Estimates, from a fitted model

For each compound: ML-estimated band-gap energy [eV]; ML-estimated formation energy [eV per atom]; ML-estimated linear thermal expansion coefficient [×10⁻⁶ K⁻¹]; ML-estimated compression modulus [GPa]
Os0.9Ta0.1Sb2, 0.25, -0.10, 8.7, 130
In1.8Zn0.2O3, 3.5, -1.9, 8.5, 170
Rb3Ta0.1Nb0.9Te4, 1.8, -0.9, 33.2, 13
Cu2Ba2GeS6, 2.2, -1.2, 13.2, 47
La2.55Gd0.45Ni2O7, 1.5, -2.8, 12.7, 150
Br4CuK2, 1.7, -1.4, 34.1, 15
Mn0.22Zn0.78SiN2 [Pna2_1, No. 33], 4.0, -1.0, 3.8, 190
O8Te2Zr, 3.5, -1.8, 4.9, 130
Ca2CdS6Te, 2.2, -1.1, 15.5, 44
Al0.56Y0.44N, 3.9, -1.7, 6.1, 150
LuO7Ru2Y, 0.54, -2.5, 7.3, 200
CuPbPO4, 3.0, -1.8, 13.0, 48
FeH2NaO6V2, 1.4, -2.0, 13.3, 90
Mn2Sb2Se7Ti, 0.63, -0.68, 13.6, 38
Ag2PbS5W, 1.9, -0.41, 15.6, 28
AsO3P, 4.5, -1.8, 28.1, 17
Cu2ZnGeSe0.24S3.76, 2.1, -0.57, 9.4, 80
Fe1.95Ca0.05O3, 2.1, -1.7, 9.7, 210
CdO6SSe, 5.1, -1.3, 17.6, 36
Cs0.92K0.08SbS2O8, 4.6, -1.7, 23.4, 21
MgSe2Sr, 3.6, -1.9, 15.4, 49
Ca0.99Eu0.01H4N2, 4.3, -0.57, 16.7, 30
AsITe, 1.3, -0.11, 23.3, 22
Gd0.25La0.75FeO3, 2.2, -2.8, 10.1, 170
Rb1.6Cs0.4B3SbO8, 4.4, -2.4, 17.1, 51
Sb2S2.25Se0.75, 1.5, -0.28, 18.5, 28
K2S3Zn2, 3.7, -1.2, 21.4, 36
As3Ca6O23Sc5Ti, 4.1, -3.1, 8.6, 110
Cr4InO9Sb, 2.4, -2.1, 7.6, 170
AgBi0.85In0.15S2, 1.0, -0.30, 16.6, 53
CrSO3, 3.1, -1.7, 10.6, 64
K3NaSi3Se8, 2.8, -1.0, 25.3, 17